Learned estimates of DFT results for materials that may not exist (not simulated directly)

When amorphous La48Zn34As18 oxide is calculated with ML-r2SCAN+rVV10 (remark: a learned potential made the glass), the formation energy relative to the pure elements is -2.71 eV atom⁻¹.

We ran ML-r2SCAN+rVV10 on Ni(001) on TiSi2(010) (C54 structure) (remark: this method failed a lab check) and found that its work of separation W_sep is 4.41 J/m².

When a neutral oxygen vacancy (VO) in lanthanum manganese oxide La₂MnO₆ [P2₁2₁2₁, orthorhombic] (O-rich) is calculated with ML-r²SCAN, the formation enthalpy is 0.41 eV.

We ran ML-r²SCAN on a single Y ↔ Sb site swap in YTiSbO₆ [P3̄1c, trigonal] (charge: 0) and found that its formation energy of a close antisite pair is 2.86 eV.

We ran ML-r2SCAN+rVV10 with HSE06 band edges on P4/nmm PrOBr(001) on Ibam Ba2ZnSb2(110) (remark: 4f levels left out) and found that its valence band offset ΔEv (positive if lower in the substrate) is -4.68 eV.

When Ca at infinite dilution in Sc (scandium) [P6₃/mmc, hexagonal] is calculated with ML-r²SCAN, the solution energy referenced to the solute's elemental chemical potential is 0.94 eV.

We ran ML-HSE on the (010) KCd₂GaSe₂S₂ surface [Cm, monoclinic] (from the bulk band edges) and found that its ionization potential is 5.82 eV.

We ran ML-r2SCAN+rVV10 on Pnma NiSi(001) grown on P4₂/mnm NiF₂(110) (remark: this method failed a lab check) and found that its work of separation W_sep is 1.28 J/m².

When N on O's site in Ca4RhNbO8 [Cmmm] is calculated with ML-DD-RSH-CAM (remark: further charges may be stable), the (-1/0) thermodynamic transition level above the valence band edge is 1.85 eV.

When Fe₃Co₄Al₂ intermetallic [P3̄m1, trigonal] is calculated with ML-r²SCAN, the bulk elastic modulus is 185 GPa.

We ran ML-r2SCAN+rVV10 with HSE06 band edges on N on O's site in C16H6O8Pb2 [C2/m] (remark: further charges may be stable) and found that its (-1/0) thermodynamic transition level above the valence band edge is 1.49 eV.

We ran ML-r²SCAN on a neutral silicon vacancy (VSi) in Li₄Pb₁₂SiO₁₆ [I4̄3m, cubic] (Si-rich) and found that its formation enthalpy is 11.34 eV.

When a neutral manganese vacancy (VMn) in C₂₂H₃₂MnN₁₂O₁₀ [P1̄, triclinic] (Mn-rich) is calculated with ML-r²SCAN, the formation enthalpy is 4.08 eV.

We ran ML-HSE06+SOC on the interface of InPSb (Sb fraction 0.25) with In₀.₅Al₀.₅As₀.₅₆₂₅Sb₀.₄₃₇₅, pseudomorphic on ZnTe(001) (remark: this method failed a lab check) and found that its conduction band offset ΔEc (positive if lower in the first layer) is 0.49 eV.

When melt-quenched amorphous Ni₇₅B₆P₁₉ is calculated with ML-r²SCAN (remark: a learned potential made the glass; the modulus is about 15% above a fully relaxed glass's), the E-modulus is 121 GPa.

We ran ML-r2SCAN+rVV10 with HSE06 band edges on a Pm3̄m MgAu(110)/P6₃22 CaTa₄O₁₁(112̄0) Schottky contact (remark: this method failed a lab check) and found that its n-type Schottky barrier is 0.89 eV.

When melt-quenched amorphous Ni₅₅Mo₈Si₃₂B₅ is calculated with ML-r²SCAN (remark: a learned potential made the glass), the mass density is 7.30 g cm⁻³.

We ran ML-r²SCAN on Sr₂ZnSi₂OS₆ [P4̄2₁m, tetragonal] (at 300 K) and found that its monoisotopic lattice thermal conductivity is 2.36 W m-1 K-1.

We ran ML-r2SCAN with hybrid band edges on the a-LaO₁.₀₉N₀.₂₇/Si interface (remark: a learned potential made the glass; this method failed a lab check) and found that its conduction band offset (barrier for electrons) is 0.97 eV.

We ran ML-r2SCAN+U on Cs₂Pu₄ZrMnO₁₅ [Cc, monoclinic] and found that its hole effective mass mp* is 8.8 m₀.

When Fm3̄m K₂Se(110) grown on Fm3̄m TaN(100) is calculated with ML-r2SCAN+rVV10 (remark: this method failed a lab check), the work of separation W_sep is 0.63 J/m².

When Ir(001) on C(110) (diamond structure) is calculated with ML-r2SCAN+rVV10 (remark: this method failed a lab check), the work of separation W_sep is 5.47 J/m².

We ran ML-r2SCAN+rVV10 with HSE06 band edges on antimonene monolayer on a Pb(111) electrode (remark: this method failed a lab check) and found that its n-type Schottky barrier is 0.64 eV.

When Sc₆MgZn₅ intermetallic [Immm, orthorhombic] is calculated with ML-r²SCAN, the bulk elastic modulus is 75 GPa.